According to ML-r2SCAN+rVV10, C16H4N4I4 [P-1, no. 2] has an elastic constant (C11) of 25 GPa.
At the ML-r²SCAN level, Sn2In3PtSc3 [P-62m, no. 189] shows an elastic constant (C11) of 108 GPa.
At the ML-r²SCAN level, Ga3Hf7 [C2/m, no. 12] shows an elastic constant (C11) of 177 GPa.
At the ML-r²SCAN level, CePm2O2 [I4/mmm, no. 139] shows an elastic constant (C11) of 138 GPa.
At the ML-r²SCAN level, AgIr5Fe4 [P4/mmm, no. 123] shows an elastic constant (C11) of 390 GPa.
At the ML-r²SCAN level, Au6Sn9Mg18La2 [I4mm, no. 107] shows an elastic constant (C11) of 105 GPa.
According to ML-r²SCAN, Ti2Ce2O5Se2 [I4/mmm, no. 139] has an elastic constant (C11) of 224 GPa.
According to ML-r²SCAN, Co3Cu40B14H2Pt21 [P4/mbm, no. 127] has an elastic constant (C11) of 292 GPa.